Machine-learning estimates, not calculations

cubic diamond (carbon), nearest-neighbor Cl_C–O_C pair | ML-estimated HSE06 | pair binding energy for Cl_C⁺² + O_C⁰ → (Cl_C-O_C)⁺² (> 0 is attractive) 4.74 eV
ferroelectric orthorhombic hafnium oxide, nearest-neighbor Mg_Hf–Liᵢ pair | ML-estimated HSE06 | pair binding energy for neutral pair from neutral constituents (> 0 is attractive) 5.15 eV
zinc-blende GaAs in F-43m, N on As's site next to interstitial C | ML-HSE06 (remark: shallow levels aren't counted) | ε(+1/0) − Ev 0.26 eV
2H-aluminum nitride, nearest-neighbor In_Al–v_N pair | ML-HSE06 (remark: shallow levels aren't counted) | ε(+3/+2) − Ev 0.52 eV
4H-SiC in P63mc, Pd on Si's site next to Ti on Si's site | ML-predicted HSE06 | pair binding energy for Pd_Si⁻¹ + Ti_Si⁰ → (Pd_Si-Ti_Si)⁻¹ (> 0 is attractive) 0.13 eV
wurtzite gallium nitride, nearest-neighbor C_N–Fᵢ pair | surrogate HSE06 | pair binding energy for C_N⁻¹ + Fᵢ⁻¹ → (C_N-Fᵢ)⁻² (> 0 is attractive) -0.46 eV
c-silicon, nearest-neighbor O_Si–Te_Si pair | ML-HSE06 (remark: shallow levels aren't counted) | ε(+2/+1) − Ev 0.34 eV
alpha-quartz silica in P3₂21, nearest-neighbor B_Si–Fe_Si pair | ML-HSE06 (remark: shallow levels aren't counted) | ε(+1/0) − Ev 0.61 eV